Estimates, from a fitted model

Columns: ML-estimated refractive index; ML-estimated bulk modulus B [GPa]
Ni$_2$TaLaN$_4$: 3.22 171
ScSi$_2$AgO$_6$: 1.78 116
Yb$_2$Te$_4$O$_{11}$: 2.01 51
Na2Mn2Se3O12 (space group P213): 1.70 47.6
Tl$_2$S$_{0.09}$Te$_{2.91}$: 4.63 22.1
SrNa$_2$O$_2$ (space group P2$_1$): 1.74 64
Zn$_2$SbHO$_5$: 1.87 109
EuTiSi$_3$O$_9$: 1.76 131
LiPbBr$_3$: 2.11 20.2
Ga$_2$Pr$_2$BaO$_7$: 2.05 136
Sr$_7$Si$_3$O$_{12}$F$_2$: 1.69 94
Rb$_{0.3}$K$_{0.7}$YbSe$_2$: 2.30 41.7
NiKBr$_3$: 1.85 19.5
BiW$_2$GdO$_9$: 2.20 100
Be$_2$GeS$_4$: 2.33 71
BiPtSbO6: 2.43 148
Ti$_3$Cu$_7$O$_{12}$F$_2$: 2.26 121
N$_2$H$_8$CrO$_4$: 1.66 30.0
ZnNa$_2$O$_2$: 1.72 62
In$_{0.9}$Al$_{0.1}$RhO$_3$ (space group R$\bar{3}$c): 2.77 215
Bi$_3$SnMnF$_{15}$: 1.63 39.7
Al2Cd3H12O12: 1.67 55
CoZn$_3$LiAs$_3$F$_{25}$: 1.41 29.7
Gd$_2$K$_{15}$Ge$_3$As$_{11}$: 2.80 22.0
MgF$_2$H$_4$O$_2$: 1.41 33.6
SrH$_2$S$_2$: 1.84 20.8
ZnSrCaF$_6$: 1.44 64
SrBaSi$_4$O$_4$N$_4$: 1.86 99
TiGaRbO$_4$: 1.72 47.3
Al3Tl5PbBr6Cl12: 1.86 12.4
Co$_2$VLaO$_6$: 2.16 107
MnTb$_4$S$_2$Br$_4$O$_{24}$: 1.75 49.8